The (11-22) face of MnLaAsO6 in P312 was studied in ML-r2SCAN+U, where its surface energy equals 1.2 J/m2.